Estimated by a model fitted to DFT

When SrCN2(01-12) on ScPdSb(110) is calculated with ML-r2SCAN+rVV10, the work of separation per unit area is 1 J m-2.
When Os(0001) on Gd3GaO6(110) is calculated with ML-r2SCAN+rVV10 (remark: this method failed a lab check: work of separation), the work of separation per unit area is 1.5 J m-2.
We ran ML-r2SCAN+rVV10 on Ru(10-10) on Pd(100) and found that its work of separation per unit area is 4.8 J m-2.
When MgCu2(111) on SrCuAs(11-20) is calculated with ML-r2SCAN+rVV10 (remark: this method failed a lab check: work of separation), the work of separation per unit area is 2 J m-2.
When HfIr3(111) on PdCoO2(0001) is calculated with ML-r2SCAN+rVV10, the work of separation per unit area is 5.5 J m-2.
We ran ML-r2SCAN+rVV10 on HfRu(111) on IrO2(100) and found that its work of separation per unit area is 4.3 J m-2.
When KNbO3(100) on MgO(100) is calculated with ML-r2SCAN+rVV10, the work of separation per unit area is 0.4 J m-2.
When Pm-3n Mo3Ga(110) on Im-3m Fe(110) is calculated with ML-r2SCAN+rVV10, the work of separation per unit area is 4.9 J m-2.
We ran ML-r2SCAN+rVV10 on Im-3m W(110) on P42/mnm GeO2(100) (remark: this method failed a lab check: work of separation) and found that its work of separation per unit area is 3 J m-2.
We ran ML-r2SCAN+rVV10 on RbCl(100) on Li3Sb(100) and found that its work of separation per unit area is 0.6 J m-2.
When KAuO2(010) on GaSb(110) is calculated with ML-r2SCAN+rVV10, the work of separation per unit area is 0.2 J m-2.
When Mo2N(101) on RbTbSe2(10-14) is calculated with ML-r2SCAN+rVV10 (remark: this method failed a lab check: work of separation), the work of separation per unit area is 1.8 J m-2.